Estimates from a network trained on simulations

With ML-r2SCAN+rVV10 and r2SCAN, we obtain for C18H12P6Y4Mg (C2, No. 5) a highest infrared-active longitudinal optical mode frequency of 3039 cm-1. Calculations on Ba2As7Br (P21/m, No. 11) with ML-r2SCAN+rVV10 and r2SCAN yield a highest infrared-active longitudinal optical mode frequency of 270 cm-1. Calculations on LaBiO2Se (I4mm) with ML-DFT-r2SCAN yield a highest infrared-active longitudinal optical mode frequency of 505 cm-1. With ML-r2SCAN+U and PBEsol+U, we obtain for Mo2DyO5 (C2/c) a highest infrared-active longitudinal optical mode frequency of 720 cm-1. With ML-DFT-r2SCAN, we obtain for Zn2MoO4(TeO3) (P21, No. 4) a highest infrared-active longitudinal optical mode frequency of 957 cm-1. Calculations on K3MgVBr2O4 (R-3c, No. 167) with ML-r2SCAN and r2SCAN+rVV10 yield a highest infrared-active longitudinal optical mode frequency of 860 cm-1. With ML-r2SCAN+U and HSE06, we obtain for RbFePdF5 (Imma) a highest infrared-active longitudinal optical mode frequency of 581 cm-1. With ML-r2SCAN and r2SCAN+rVV10, we obtain for SrAgScTeSe2 (Cmcm) a highest infrared-active longitudinal optical mode frequency of 240 cm-1. With ML-r2SCAN and r2SCAN+rVV10, we obtain for TeO (P1, No. 1) a highest infrared-active longitudinal optical mode frequency of 693 cm-1. Calculations on lithium selenide (Li2Se) (Fm-3m, No. 225) with ML-r2SCAN+rVV10 and r2SCAN yield a highest infrared-active longitudinal optical mode frequency of 422 cm-1. With ML-DFT-r2SCAN, we obtain for cesium gallium hydride (Cs3GaH5) (P4/mbm, No. 127) a highest infrared-active longitudinal optical mode frequency of 1521 cm-1. Calculations on vanadium zinc molybdenum oxide (V6Zn6Mo2O21) (P-1, No. 2) with ML-r2SCAN+U and HSE06 yield a highest infrared-active longitudinal optical mode frequency of 762 cm-1. Calculations on zinc vanadium oxide (ZnVO3) (Cc, No. 9) with ML-DFT-r2SCAN yield a highest infrared-active longitudinal optical mode frequency of 852 cm-1. With ML-DFT-r2SCAN, we obtain for silver indium aluminum oxide (Ag2InAlO4) (P21/c, No. 14) a highest infrared-active longitudinal optical mode frequency of 759 cm-1. Calculations on BaTe2F10 (C2/c, No. 15) with ML-r2SCAN and r2SCAN+rVV10 yield a highest infrared-active longitudinal optical mode frequency of 618 cm-1. Calculations on La2GeO4(SiO3) (P-1) with ML-DFT-r2SCAN yield a highest infrared-active longitudinal optical mode frequency of 1025 cm-1.